# Values estimated by a neural network for real and hypothetical materials (not first-principles results)

Task: estimate the ML-r²SCAN with HSE06 band edges result for a missing O atom (VO) in Cu2In2O5 (space group P2/c) (remark: further charges may be stable).
Answer: E(+/0) - E_VBM 1.6 eV

Task: estimate the ML-r²SCAN+rVV10 with HSE06 band edges result for I incorporated on the Se sublattice (ISe) in KAuSe (space group Cmcm) (remark: further charges may be stable).
Answer: E(+/0) - E_VBM 1.4 eV

Q: What does ML-r²SCAN+rVV10 with HSE06 band edges give for S incorporated on the F sublattice (SF) in C32H28F6N8O4Zn (space group P-1) (remark: further charges may be stable)?
A: The E(+/0) - E_VBM is 1.7 eV.

Task: estimate the ML-r²SCAN+rVV10 with HSE06 band edges result for Ni incorporated on the Li sublattice (NiLi) in BaLiScSe3 (space group P21/m) (remark: further charges may be stable).
Answer: E(+/0) - E_VBM 1.0 eV

Q: What does ML-HSE06 give for vanadium incorporated on the Y sublattice in Y2WO6 (space group P212121) (remark: further charges may be stable)?
A: The E(+/0) - E_VBM is 2.7 eV.

Task: estimate the ML-r²SCAN+rVV10 with HSE06 band edges result for Sm on Cd's site in CdGeP2 (space group I-42d) (remark: further charges may be stable; 4f levels left out).
Answer: E(+/0) - E_VBM 1.6 eV

Task: estimate the ML-HSE06 result for Te incorporated on the As sublattice (TeAs) in MgAs2 (space group I4122) (remark: further charges may be stable).
Answer: E(+/0) - E_VBM 1.4 eV

Q: What does ML-r²SCAN with HSE06 band edges give for As incorporated on the Si sublattice (AsSi) in Li2MgSi (space group P-43m) (remark: further charges may be stable)?
A: The E(+/0) - E_VBM is 0.5 eV.

Task: estimate the ML-r²SCAN+rVV10 with HSE06 band edges result for C incorporated on the S sublattice (CS) in BiS2 (space group P21/c) (remark: further charges may be stable).
Answer: E(+/0) - E_VBM 0.5 eV

Task: estimate the ML-DD-RSH-CAM result for a missing Cl atom (VCl) in CsZn2(CrO3)Cl2 (space group R32) (remark: further charges may be stable).
Answer: E(+/0) - E_VBM 4.6 eV

Q: What does ML-r²SCAN+rVV10 with HSE06 band edges give for O incorporated on the Sb sublattice (OSb) in YSbS3 (space group Pnma) (remark: further charges may be stable)?
A: The E(+/0) - E_VBM is 0.5 eV.

Q: What does ML-DD-RSH-CAM give for an O self-interstitial (O(i)) in K2Na5NbSiO8 (space group P2/c) (remark: further charges may be stable)?
A: The E(+/0) - E_VBM is 2.3 eV.

Task: estimate the ML-HSE06 result for Pm on Hg's site in HgBeSe2 (space group Pna21) (remark: further charges may be stable; 4f levels left out).
Answer: E(+/0) - E_VBM 1.9 eV

Q: What does ML-r²SCAN with HSE06 band edges give for B incorporated on the C sublattice (BC) in SiC (space group P63mc) (remark: further charges may be stable)?
A: The E(+/0) - E_VBM is 0.2 eV.

Task: estimate the ML-HSE06 result for interstitial H in MgSnO3 (space group R3c) (remark: further charges may be stable).
Answer: E(+/0) - E_VBM 4.1 eV

Task: estimate the ML-HSE06 result for F incorporated on the Se sublattice (FSe) in KLiTl2Se4 (space group R-3m) (remark: further charges may be stable).
Answer: E(+/0) - E_VBM 1.0 eV